However they are worded, all statements below give machine-learned estimates of the named method's results, not calculations or measurements. Some random noise has been added.

For reference, the ML-estimated HSE binding energy (positive if they attract) (between neutral defects) for the Cd_Si-Hᵢ complex in zinc-blende Si₀.₅Ge₀.₅ (an ordered alloy) is 1.7 eV.
What does ML-estimated HSE give for the binding energy (positive if they attract) (between neutral defects) of the nickel–carbon complex (Ni_{In}–C_{In}) in CuAu-type In0.5Ga0.5As (ordered mixed crystal)? about 0.37 eV.
ML-estimated HSE predicts the pair binding energy for neutral defects (energy cost of separating the pair) for a defect pair of Ni on a lattice site and Zn in an interstitial position in Ge (germanium) to be 1.7 eV.
Entry for an interface holding P impurities at 1.0e15 cm⁻² between Al(001) and TiSi$_{2}$(111) (C54 type) (remark: this method has passed no lab check, and failed one on pairs that react): ML-estimated r2SCAN+rVV10 film-substrate work of separation (including relaxation, with the impurity remaining on the surface where it is more stable) = 1.2 J/m².
The ML-estimated HSE prediction for the complex binding energy (positive = bound) for neutral pair from neutral constituents of a tellurium–platinum defect pair (Te_P–Pt_i) in Ga1 P1 is 0.72 eV.
The interface segregation energy obtained with ML-estimated r²SCAN for the Mo (bcc)/SiGe(100) interface with F at an interstitial site (remark: an idealized interface) is -1.5 eV.
In this work, the interstitial detachment energy (cost of moving the added interstitial far from the cluster, all species neutral) for interstitial vanadium held at a monovacancy with one N substituted in its first shell in silicon-I at the ML-estimated HSE level is about 3.21 eV.
Result for an extra Hf atom between lattice sites added to a dopant-vacancy complex of composition SnV in germanium, ML-estimated HSE level, sequential binding energy (energy with which the preformed neutral cluster holds one further neutral interstitial): about 2.6 eV.
ML-estimated r²SCAN | one Te atom in place of a host Ge atom at the buried interface of RhSi-covered Ge(100) (remark: an idealized interface) | segregation energy (final minus initial energy as the dopant leaves the semiconductor interior for the best interface site) | -2.1 eV
The predicted binding energy (positive if they attract) (between neutral defects) for a complex of Se incorporated on the C sublattice and Te incorporated on the C sublattice in 3C-carborundum, using ML-estimated HSE, is -0.3 eV.
Question: For an interface between YSi and Ge(110) containing Pd at an interstitial site (remark: an idealized interface), what is the interface segregation energy in ML-estimated r²SCAN? Answer: -2.2 eV.
ML-estimated r²SCAN puts the work of separation (relaxed, with the impurity staying on whichever surface gives the lower energy) for the Ag(111)/B-ended aluminium diboride-structured TiB$_{2}$(0001) interface after the addition of 1.4e15 atoms/cm² of H (remark: not checked against measurements) at 0.1 J/m².
